{"compound": "YNi4Sb12", "space_group": "Im-3", "system": "(100) surface plane", "method": "ML-r2SCAN meta-GGA", "surface energy [J/m²]": 0.48}